Estimated by a model fitted to DFT

Q: What does ML-estimated r2SCAN meta-GGA give for diffusion of the Sn_{C}-V_{C} complex in 4H-carborundum (q = -2)?
A: The migration barrier is 4.28 eV.

Q: What does estimated HSE06 hybrid DFT give for Nb on Hf's site next to interstitial vanadium (V, which isn't a vacancy) in monoclinic HfO2 in P21/c (remark: shallow levels aren't counted)?
A: The trap level Et − Ev (2+/+) is 3.31 eV.